Estimates, from a fitted model

For each compound: ML-estimated band gap [electron volts]; ML-estimated bulk modulus [GPa]; ML-estimated mean atomic volume [Å³]; ML-estimated zero-frequency dielectric constant; ML-estimated total thermal conductivity [W/(m K)]
Li2Nb0.08P0.92NO2 4.6 63 10.1 7.3 4.1
Li1.9Cu0.1TeS3 (P21/c) 1.8 29.0 21 14.2 1.4
Tl0.05Rb8.95Bi13S24 1.3 32.2 29 47.6 0.69
manganese diphosphide (MnP2) (P21/c) 0.33 140 13.3 27.6 15
K2Ga2Se5 2.2 21.1 29 9.2 1.1
Sr2B6O11 7.0 72 10.9 6.7 4.3
Ge7Br2F12 4.3 17.4 18.5 18.1 1.2
NaGa(GeSe3)2 2.4 26.8 26 10.1 0.9
RuO0.2S1.7 1.3 189 14.5 16.9 12
BaCaZnWO6 3.6 136 12.6 24.9 2.1
K3Cr2Cl9 2.5 17.5 25 6.6 1.0
LiGaTe0.5Se1.5 2.8 39.6 24 8.8 3.1
SrC7N10 4.6 25.5 14.1 5.5 4.4
AgSbP2S6 2.0 25.8 22 18.7 1.0
Gd0.58Y0.42Sb3O9 3.9 155 12.6 13.5 4.1
NaEuPS4 2.4 29.0 24 9.4 1.3